# Predictions of a model fitted to DFT

ML-r²SCAN+rVV10 with HSE06 band edges gives the Pt (001)/PbF2 (110) interface a φBn of 3.22 eV.
ML-r²SCAN+rVV10 with HSE06 band edges gives the Ca (001)/KCl (001) interface a φBn of 0.95 eV.
ML-r²SCAN+rVV10 with HSE06 band edges gives the TiN (001)/V2O5 (001) interface a φBn of 0.44 eV.
ML-r²SCAN+rVV10 with HSE06 band edges predicts that the Be (0001)/WO3 (001) interface has a φBn of 0.11 eV.
ML-r²SCAN+rVV10 with HSE06 band edges predicts that the Co (0001)/SrO (110) interface has a φBn of 1.56 eV.
ML-r²SCAN+rVV10 with HSE06 band edges gives the CuPd (110)/MgTiO3 (10−14) interface a φBn of 1.49 eV.
ML-r²SCAN+rVV10 with HSE06 band edges gives the Au (111)/Mg-terminated KMgF3 (001) interface a φBn of 5.48 eV.
ML-r²SCAN+rVV10 with HSE06 band edges gives the Cu (001)/corundum-type Ga2O3 (01−12) interface a φBn of 1.34 eV.